# A fitted model's guesses for known or invented materials (not simulated directly)

Compound & Method & Remark & Predicted Tauc-plot optical bandgap [eV] \\
\hline
amorphous Si4Te60S36 & ML-r2SCAN with HSE06's shift & a learned potential made the glass; this method failed a lab check & 0.64 \\